Formula	Functional	Result
Na3P(0001) (P63/mmc) on GaAs(110) (F-43m)	ML-r2SCAN+rVV10 with HSE06 band edges	conduction-band offset (Na3P minus GaAs) 0.18 eV
Sr2Ta2O7(010) (Cmcm) on GaP(110) (F-43m)	ML-r2SCAN+rVV10 with HSE06 band edges	conduction-band offset (Sr2Ta2O7 minus GaP) -1.31 eV